Surrogate-model predictions

| compound | system | functional | result |
|---|---|---|---|
| θ-Al$_{2}$O$_{3}$ | complex formed by the N interstitial and a Si-for-Al substitution | ML-estimated HSE06 | pairing energy (positive if bound) for neutral pair from neutral constituents 4.24 eV |
| fluorite CeO$_{2}$ | complex formed by a Te-for-O substitution and a Li-for-Ce substitution | ML-estimated HSE06 | pairing energy (positive if bound) for Li$_\text{Ce}^{3-}$ + Te$_\text{O}^{2+}$ ⇌ (Li$_\text{Ce}$–Te$_\text{O}$)$^{-}$ 3.02 eV |